Machine-learning estimates, not calculations

[ML-predicted r2SCAN+rVV10] Mg2Sn (110) [Fm-3m] grown on AlP (110) [F-43m]: work of separation = 0.77 J m⁻²